crystal; space group; method; estimated band gap [eV]
monoclinic As2 Ba1 O8 V1; P21/c, no. 14; ML-r2SCAN+U; 2.41